Within ML-r2SCAN+U, CrCsF6H2 (C2/c, No. 15) (at 300 K) is found to have an isotopically pure lattice thermal conductivity of 1.10 W m-1 K-1.

Within ML-r2SCAN, ordered Cs0.5Rb0.5Bi (P63/m, No. 176) (temperature: 300) is found to have a directionally averaged lattice thermal conductivity κ_l at room temperature for a monoisotopic composition (Peierls–Boltzmann equation, r2SCAN) of 0.279 W m-1 K-1.

Within ML-r2SCAN+rVV10, BiRbSSe (R3m, No. 160) (at 300 K) is found to have an isotopically pure lattice thermal conductivity of 1.47 W m-1 K-1.

Cs2AlPu3O12 (R-3m) (at 300 K) was studied in ML-r2SCAN, where its isotopically pure lattice thermal conductivity equals 2.50 W m-1 K-1.

AcCo3Cr4O12 (Im-3, No. 204) (at 300 K) was studied in ML-r2SCAN+U, where its isotopically pure lattice thermal conductivity equals 16.8 W m-1 K-1.

Within ML-r2SCAN, CsCuO8Tc2 (P-3, No. 147) (at 300 K) is found to have an isotopically pure lattice thermal conductivity of 0.85 W m-1 K-1.

Within ML-r2SCAN+D4, FeS2Zn (P-4m2, No. 115) is found to have a directionally averaged lattice thermal conductivity κ_l at room temperature for a monoisotopic composition (Peierls–Boltzmann equation, r2SCAN) of 27.4 W m-1 K-1.

Within ML-r2SCAN, Bi2O6SnSr (R-3, No. 148) (at 300 K) is found to have an isotopically pure lattice thermal conductivity of 2.05 W m-1 K-1.

ordered HgSiSb0.5P1.5 (C2, No. 5) was studied in ML-r2SCAN, where its directionally averaged lattice thermal conductivity κ_l at room temperature for a monoisotopic composition (Peierls–Boltzmann equation, r2SCAN) equals 1.63 W m-1 K-1.

P2RaSi2 (P42mc, No. 105) was studied in ML-r2SCAN, where its directionally averaged lattice thermal conductivity κ_l at room temperature for a monoisotopic composition (Peierls–Boltzmann equation, r2SCAN) equals 3.5 W m-1 K-1.

AlCaF6Li (P1, No. 1) was studied in ML-r2SCAN, where its directionally averaged lattice thermal conductivity κ_l at room temperature for a monoisotopic composition (Peierls–Boltzmann equation, r2SCAN) equals 3.08 W m-1 K-1.

CsCuLa2S12Si3Tl2 (I4/mcm, No. 140) was studied in ML-r2SCAN, where its directionally averaged lattice thermal conductivity κ_l at room temperature for a monoisotopic composition (Peierls–Boltzmann equation, r2SCAN) equals 0.47 W m-1 K-1.

stannite Ag2S4SiZn was studied in ML-r2SCAN, where its directionally averaged lattice thermal conductivity κ_l at room temperature for a monoisotopic composition (Peierls–Boltzmann equation, r2SCAN) equals 1.21 W m-1 K-1.

Ba2YNbO6 (P-1) (temperature: 300) was studied in ML-r2SCAN, where its directionally averaged lattice thermal conductivity κ_l at room temperature for a monoisotopic composition (Peierls–Boltzmann equation, r2SCAN) equals 1.60 W m-1 K-1.

Within ML-r2SCAN, Cd16PdTe16 (R3m, No. 160) (at 300 K) is found to have an isotopically pure lattice thermal conductivity of 2.18 W m-1 K-1.

AgBa4Ca2GdO24Th8 (Pm, No. 6) (temperature: 300) was studied in ML-r2SCAN, where its directionally averaged lattice thermal conductivity κ_l at room temperature for a monoisotopic composition (Peierls–Boltzmann equation, r2SCAN) equals 1.62 W m-1 K-1.

Within ML-r2SCAN, ordered Ga0.5Al0.5F3 (P-1, No. 2) (at 300 K) is found to have an isotopically pure lattice thermal conductivity of 10.5 W m-1 K-1.

Within ML-r2SCAN, BrCa2Ga3O6 (P63mc, No. 186) (temperature: 300) is found to have a directionally averaged lattice thermal conductivity κ_l at room temperature for a monoisotopic composition (Peierls–Boltzmann equation, r2SCAN) of 4.1 W m-1 K-1.

Lu7O38Re4Rh7Zn3 (P42/mnm, No. 136) (at 300 K) was studied in ML-r2SCAN, where its isotopically pure lattice thermal conductivity equals 4.2 W m-1 K-1.

BiCoO3 (R3c, No. 161) (at 300 K) was studied in ML-r2SCAN, where its isotopically pure lattice thermal conductivity equals 5.9 W m-1 K-1.

Within ML-r2SCAN, RbZn4Sb3O12 (R3) (at 300 K) is found to have an isotopically pure lattice thermal conductivity of 5.3 W m-1 K-1.

LaCo3Fe4O12 (Im-3) (at 300 K) was studied in ML-r2SCAN+U, where its isotopically pure lattice thermal conductivity equals 12.7 W m-1 K-1.

Within ML-r2SCAN+rVV10, Sn3SrTe4 (R-3m, No. 166) (temperature: 300) is found to have a directionally averaged lattice thermal conductivity κ_l at room temperature for a monoisotopic composition (Peierls–Boltzmann equation, r2SCAN) of 0.97 W m-1 K-1.

CrLi2Mn4O10Ti (C2/c, No. 15) (at 300 K) was studied in ML-r2SCAN+U, where its isotopically pure lattice thermal conductivity equals 6.9 W m-1 K-1.

Within ML-r2SCAN+rVV10, ordered Ca2Zn0.5Cd0.5Ga2As4 (P-6m2, No. 187) (at 300 K) is found to have an isotopically pure lattice thermal conductivity of 2.42 W m-1 K-1.

AlNbO4 (Pnc2, No. 30) (at 300 K) was studied in ML-r2SCAN, where its isotopically pure lattice thermal conductivity equals 7.2 W m-1 K-1.

Within ML-r2SCAN, O9Sb4Zn (P2/c, No. 13) is found to have a directionally averaged lattice thermal conductivity κ_l at room temperature for a monoisotopic composition (Peierls–Boltzmann equation, r2SCAN) of 3.5 W m-1 K-1.

Ca2GeSe3 (P-3m1, No. 164) (temperature: 300) was studied in ML-r2SCAN+rVV10, where its directionally averaged lattice thermal conductivity κ_l at room temperature for a monoisotopic composition (Peierls–Boltzmann equation, r2SCAN) equals 1.56 W m-1 K-1.

Within ML-r2SCAN, Sr2(SeO4)Cl2 (C2/c) (at 300 K) is found to have an isotopically pure lattice thermal conductivity of 1.13 W m-1 K-1.

Lu3Al(TeO6)(MnO3)2 (R3) (temperature: 300) was studied in ML-r2SCAN, where its directionally averaged lattice thermal conductivity κ_l at room temperature for a monoisotopic composition (Peierls–Boltzmann equation, r2SCAN) equals 3.8 W m-1 K-1.

Within ML-r2SCAN, SrRuTeO6 (Cmce) (at 300 K) is found to have an isotopically pure lattice thermal conductivity of 6.2 W m-1 K-1.

Within ML-r2SCAN+rVV10, AgBi2Co3SnZr3 (P3m1, No. 156) (temperature: 300) is found to have a directionally averaged lattice thermal conductivity κ_l at room temperature for a monoisotopic composition (Peierls–Boltzmann equation, r2SCAN) of 6.5 W m-1 K-1.